formula & space group & method & density-of-states mass of conduction electrons [m_e] \\
\hline
K₂MgO₂ & No. 72 & ML-DFT (r2SCAN) & 0.40 \\
TeS & P212121 & ML-r2SCAN+rVV10 & 1.47 \\
C₁₅I₁₀N₂O & No. 2 & ML-r2SCAN+rVV10 & 3.1 \\
C₆H₅N₂O₆Rb & No. 6 & ML-r2SCAN+rVV10 & 7.2 \\
BaBiBr₄ & No. 15 & ML-r2SCAN+rVV10 & 2.8 \\
Lu₂OF₄ & No. 26 & ML-DFT (r2SCAN) & 0.51 \\
C₁₅H₈O₄ & No. 2 & ML-r2SCAN+rVV10 & 6.5 \\
Li₅ScF₈ & No. 212 & ML-DFT (r2SCAN) & 30 \\